# Learned estimates of DFT results for materials that may not exist (not simulated directly)

ML-r2SCAN with HSE06 band edges run on Mn10Cd28FeS39 (R-3m), interstitial S (remark: further charges may be stable) finished: charge-state transition level (+/0) referenced to the VBM = 0.43 eV
ML-r2SCAN+rVV10 run on Cu3Au(111) in contact with SrO(001) (remark: this method failed a lab check) finished: interfacial cleavage energy = 0.88 J m⁻²
ML-HSE06 on a learned potential's paths run on ordered Cd0.25Zn0.75Se (P-43m), Zn vacancy (V_Zn) diffusion, ion charge: 2, path: the easiest finished: migration energy barrier = 1.24 eV
an ML model of a dielectric-dependent hybrid + SOC run on AgTaO3/K0.5Ag0.5Ta0.25Nb0.75O3 heterostructure, coherently strained to (001)-oriented BaTiO3 (remark: this method failed a lab check) finished: conduction band discontinuity ΔEc (positive if higher in K0.5Ag0.5Ta0.25Nb0.75O3) = -0.66 eV
ML-r2SCAN+rVV10 with HSE06 band edges run on NiO2 (P-3m1), Pm on Ni's site (remark: further charges may be stable; 4f levels left out) finished: charge-state transition level (0/-) referenced to the VBM = 1.41 eV
ML-r2SCAN+rVV10 run on LuAuSe3 (C2/m) finished: heat of formation = -1.00 eV/atom
ML-r²SCAN run on ZnSr3Rh (P21/m) finished: heat of formation = -0.21 eV/atom
ML-r²SCAN run on Mo8MnPt (Pm) finished: shear modulus = 102 GPa
ML-r2SCAN+U run on Fe4(SeO3)3(SeO4)3 (P-1) (remark: without LO-TO splitting) finished: highest phonon wavenumber at q = 0 (without LO–TO splitting) = 954 cm^-1
an ML model of the study of adsorption in HSE06+D4 (starting from r2SCAN+rVV10's structures) run on NiWO4 (001) (P-1) finished: adsorption energy of sulfur from HSE06 with the D4 dispersion correction = 1.45 eV
ML-HSE06 + SOC run on In0.5625Ga0.4375As0.875P0.125/MgS heterostructure, coherently strained to (001)-oriented AlAs (remark: this method failed a lab check) finished: valence band discontinuity ΔEv (positive if higher in In0.5625Ga0.4375As0.875P0.125) = 2.54 eV
ML-r²SCAN run on amorphous La0.39Si0.35Y0.26O0.945N0.487 (remark: a learned potential made the glass) finished: formation energy E_f = -2.76 eV/atom
ML-r2SCAN+U run on 6H-Ba3Fe2TeO9 (remark: without LO-TO splitting) finished: highest phonon wavenumber at q = 0 (without LO–TO splitting) = 757 cm^-1
ML-r2SCAN+rVV10 run on Nb4SiC3 (P63/mmc) finished: predicted bandgap energy = 0.00 eV
ML-r2SCAN+rVV10 run on amorphous Sb15La12Se46Ca27 (remark: a learned potential made the glass) finished: E = 37.2 GPa
ML-r2SCAN+rVV10 with HSE06 band edges run on SnS monolayer contacted by Mo(111) (remark: this method failed a lab check) finished: Schottky barrier Φn = 0.75 eV